Within ML-r2SCAN + spin-orbit coupling, Te21H14N2O3 (P21) is found to have a VB spin splitting of 27.46 meV.